Surrogate-model predictions

{"formula": "3C-SiC", "case": "Ru on interstitial sites carrying total charge +4", "xc": "estimated r2SCAN", "migration energy [eV]": 3.42}